Surrogate-model predictions

formula & theory & remark & result \\
\hline
rutile RuO$_{2}$ (110)/tetragonal Ta$_{2}$Ni (101) stack & ML-estimated r2SCAN+rVV10 & - & work per unit area to separate the interface into two free surfaces 4.7 J m⁻² \\
P63/mmc Ti2AlN(0001) on P63/mmc Tc(0001) & ML-estimated r2SCAN+rVV10 & - & work per unit area to separate the interface into two free surfaces 5.3 J m⁻² \\
cubic LaPd$_{3}$ (111)/cubic LaZn (111) stack & ML-estimated r2SCAN+rVV10 & - & work per unit area to separate the interface into two free surfaces 2.3 J m⁻² \\
orthorhombic Co$_{2}$Si (001)/hexagonal Cr$_{2}$AlC (0001) stack & ML-estimated r2SCAN+rVV10 & - & work per unit area to separate the interface into two free surfaces 5 J m⁻² \\
tetragonal NbPd$_{3}$ (101)/hexagonal Ru (10$\bar{1}$0) stack & ML-estimated r2SCAN+rVV10 & - & work per unit area to separate the interface into two free surfaces 5.9 J m⁻² \\
I41/amd YSi2(103) on I4/mcm CuAl2(211) & ML-estimated r2SCAN+rVV10 & - & work per unit area to separate the interface into two free surfaces 1.9 J m⁻² \\
hexagonal Y$_{5}$Ge$_{3}$ (10$\bar{1}$0)/orthorhombic ThS$_{2}$ (100) stack & ML-estimated r2SCAN+rVV10 & this method failed a lab check: work of separation & work per unit area to separate the interface into two free surfaces 2.2 J m⁻² \\
cubic LiBr (110)/orthorhombic BaB$_{2}$Se$_{6}$ (001) stack & ML-estimated r2SCAN+rVV10 & - & work per unit area to separate the interface into two free surfaces 0.3 J m⁻² \\
hexagonal Hf$_{5}$Al$_{3}$N (10$\bar{1}$1)/orthorhombic RbO (001) stack & ML-estimated r2SCAN+rVV10 & this method failed a lab check: work of separation & work per unit area to separate the interface into two free surfaces 0.3 J m⁻² \\
antifluorite Ir$_{2}$P (110)/tetragonal CuInS$_{2}$ (110) stack & ML-estimated r2SCAN+rVV10 & this method failed a lab check: work of separation & work per unit area to separate the interface into two free surfaces 1.9 J m⁻² \\
cubic BaMoO$_{3}$ (110)/B2 ErMg (100) stack & ML-estimated r2SCAN+rVV10 & - & work per unit area to separate the interface into two free surfaces 2.9 J m⁻² \\
rhombohedral NaNO$_{3}$ (10$\bar{1}$1)/monoclinic YTaO$_{4}$ (001) stack & ML-estimated r2SCAN+rVV10 & - & work per unit area to separate the interface into two free surfaces 0.6 J m⁻² \\
cubic SrHg (111)/cubic SrTiO$_{3}$ (110) stack & ML-estimated r2SCAN+rVV10 & this method failed a lab check: work of separation & work per unit area to separate the interface into two free surfaces 1 J m⁻² \\
R-3m Sb(0001) on R-3 BaSnF6(11-20) & ML-estimated r2SCAN+rVV10 & this method failed a lab check: work of separation & work per unit area to separate the interface into two free surfaces 0.3 J m⁻² \\
hexagonal Ru (10$\bar{1}$1)/trigonal AgScSe$_{2}$ (10$\bar{1}$2) stack & ML-estimated r2SCAN+rVV10 & this method failed a lab check: work of separation & work per unit area to separate the interface into two free surfaces 2.1 J m⁻² \\
zinc-blende BeTe (110)/cubic ZnAl$_{2}$O$_{4}$ (110) stack & ML-estimated r2SCAN+rVV10 & - & work per unit area to separate the interface into two free surfaces 1.6 J m⁻² \\
Fm-3m ScSb(100) on P4/n SrBr2(001) & ML-estimated r2SCAN+rVV10 & this method failed a lab check: work of separation & work per unit area to separate the interface into two free surfaces 0.4 J m⁻² \\
Bi(0001) on WB(112) (α-MoB structure) & ML-estimated r2SCAN+rVV10 & this method has passed no lab check, and failed one on pairs that react & reversible work per unit area to separate the interface into two free surfaces 1 J m⁻² \\
B2 HoRh (110)/rhombohedral NaTmS$_{2}$ (10$\bar{1}$4) stack & ML-estimated r2SCAN+rVV10 & this method failed a lab check: work of separation & work per unit area to separate the interface into two free surfaces 1.4 J m⁻² \\
cubic HfRu (111)/rhombohedral NaHoS$_{2}$ (0001) stack & ML-estimated r2SCAN+rVV10 & this method failed a lab check: work of separation & work per unit area to separate the interface into two free surfaces 1.6 J m⁻² \\
tetragonal CuAl$_{2}$ (110)/tetragonal Ta$_{2}$Ni (110) stack & ML-estimated r2SCAN+rVV10 & - & work per unit area to separate the interface into two free surfaces 4.8 J m⁻² \\
tetragonal Hf$_{5}$Te$_{4}$ (110)/monoclinic NdNbO$_{4}$ (010) stack & ML-estimated r2SCAN+rVV10 & this method failed a lab check: work of separation & work per unit area to separate the interface into two free surfaces 1 J m⁻² \\
P4/mmm CoPt(100) on Fm-3m HgF2(110) & ML-estimated r2SCAN+rVV10 & this method failed a lab check: work of separation & work per unit area to separate the interface into two free surfaces 2.5 J m⁻² \\
orthorhombic Nb$_{2}$C (100)/orthorhombic BaGeO$_{3}$ (001) stack & ML-estimated r2SCAN+rVV10 & this method failed a lab check: work of separation & work per unit area to separate the interface into two free surfaces 1.4 J m⁻² \\
Fd-3m CoCr2O4(100) on I4/mcm Ba3TiS5(001) & ML-estimated r2SCAN+rVV10 & - & work per unit area to separate the interface into two free surfaces 2 J m⁻² \\
hexagonal NiSb (0001)/hexagonal Hf$_{3}$Al$_{3}$C$_{5}$ (0001) stack & ML-estimated r2SCAN+rVV10 & - & work per unit area to separate the interface into two free surfaces 3.6 J m⁻² \\
rhombohedral AlF$_{3}$ (10$\bar{1}$1)/rhombohedral BaNiF$_{6}$ (11$\bar{2}$0) stack & ML-estimated r2SCAN+rVV10 & - & work per unit area to separate the interface into two free surfaces 0.8 J m⁻² \\
hexagonal TaB$_{2}$ (0001)/rhombohedral SrCeN$_{2}$ (10$\bar{1}$4) stack & ML-estimated r2SCAN+rVV10 & this method failed a lab check: work of separation & work per unit area to separate the interface into two free surfaces 2.1 J m⁻² \\
orthorhombic Ag$_{3}$Sn (100)/orthorhombic PtSi (100) stack & ML-estimated r2SCAN+rVV10 & - & work per unit area to separate the interface into two free surfaces 2.2 J m⁻² \\
cubic Laves phase NdPt$_{2}$ (100)/L21 Co$_{2}$FeAl (100) stack & ML-estimated r2SCAN+rVV10 & - & work per unit area to separate the interface into two free surfaces 3.8 J m⁻² \\
trigonal BiPO$_{4}$ (10$\bar{1}$0)/cubic OsSi (100) stack & ML-estimated r2SCAN+rVV10 & - & work per unit area to separate the interface into two free surfaces 1.8 J m⁻² \\
cubic CoAl (110)/hexagonal CdSe (10$\bar{1}$0) stack & ML-estimated r2SCAN+rVV10 & this method failed a lab check: work of separation & work per unit area to separate the interface into two free surfaces 1.2 J m⁻² \\